Values estimated by a neural network for real and hypothetical materials (not simulated directly):

formula, symmetry, case, functional, remark, result
Al3In, P2/c, -, ML-DFT (r2SCAN), -, estimated band gap 0.00 eV
Al0.94Si0.06OxNy glass (N/(N+O) = 0.1), -, -, ML-r2SCAN+rVV10, a learned potential made the glass, formation energy -2.99 eV/atom
P-3m1 Ta2C (0001) deposited on Pnma Ca2Sn (100), -, -, ML-r2SCAN+rVV10, this method failed a lab check, work of separation 1.86 J/m²
Hf3Sc11Si7Sb4O46, P21, at 300 K, ML-DFT (r2SCAN), -, isotopically pure lattice thermal conductivity 3.7 W/(m K)
Bi6Mg16O25, C2/m, "neutral O vacancy, O-rich", ML-r2SCAN+U, -, formation energy 3.95 eV
crystalline BaTi on amorphous Al2O3 with 7 O/nm² between them, -, -, ML-DFT (r2SCAN), a learned potential made the glass, unrelaxed work of separation 2.32 J/m²
amorphous Ti80Sr20 oxide, -, -, ML-r2SCAN with HSE06's shift, a learned potential made the glass; this method failed a lab check, estimated Tauc gap 4.19 eV
NdOF, P4/nmm, -, ML-r2SCAN+rVV10, -, shear modulus 56 GPa